# Learned estimates of DFT results for materials that may not exist

Calculations on AuHg3 (Pm-3m) with ML-DFT-r2SCAN yield a predicted energy gap of 0.0 eV.